Learned estimates of DFT results for possibly hypothetical materials (not first-principles results)

With ML-r2SCAN+rVV10, we obtain for CoAl(110) on Si-ended La2SiO5(010) (X1 oxyorthosilicate structure) (remark: this method failed a lab check) a work of separation of 1.0 J/m².
With ML-r2SCAN+rVV10, we obtain for Ag(001) in contact with InTaO4(−111) (wolframite type) (remark: this method failed a lab check) a work of separation of 0.9 J/m².
With ML-r2SCAN+rVV10, we obtain for Au(001) in contact with WSi-terminated W5Si3(110) (W5Si3 type) (remark: this method failed a lab check) a work of separation of 3.4 J/m².
Calculations on CoAl(110) in contact with CaTiO3(001) (orthorhombic perovskite type) with ML-r2SCAN+rVV10 (remark: this method failed a lab check) yield a work of separation of 1.3 J/m².